formula	symmetry	case	functional	remark	result
tetragonal Y19Ga7Fe7N11	I4/mmm	-	ML-r2SCAN	-	formation energy -1.1 eV/atom
monolayer PtTe2 on Ru(10-10)	-	-	ML-r2SCAN+rVV10	-	unrelaxed work of separation 2.3 J/m²
trigonal RbSrY2ErTe3S3	P3m1	substitutional Fe on the Er site	ML-r2SCAN+rVV10 with HSE06 band edges	further charges may be stable; 4f levels left out	transition level above valence band (0/-1) 0.7 eV
Zr15P6Sb10	P-3m1	(10-16) surface	ML-r2SCAN	-	work function 4.1 eV
BiYTe3	Ibam	Te migration by the vacancy mechanism, charge: -2, path: the easiest	ML-r2SCAN+rVV10 on a learned potential's paths	-	migration barrier 1.0 eV
largely disordered PbZn on ZrO2, with 2 O/nm² at the interface	-	-	ML-r2SCAN	a learned potential made the glass	unrelaxed work of separation 1.7 J/m²
silicon tantalum aluminum oxynitride glass (Ta/(Si+Ta+Al) = 0.2, Al/(Si+Ta+Al) = 0.07, N/(N+O) = 0.27)	-	-	ML-r2SCAN	a learned potential made the glass	formation energy -2.3 eV/atom
Ga0.1875In0.8125As/In0.375Al0.625As0.6875Sb0.3125 heterojunction, pseudomorphic on InP(001)	-	-	ML-HSE06+SOC	this method failed a lab check	hole barrier from the first layer into the second 0.0 eV